Machine-learning estimates, not calculations

monoclinic HfO2 in P21/c, nitrogen on the oxygen site complexed with lithium on the hafnium site (N_O–Li_Hf) / surrogate HSE06 hybrid DFT / binding energy Eb ((Li_Hf–N_O)^• from Li_Hf′ + N_O^••, energy released on pairing) 3.67 eV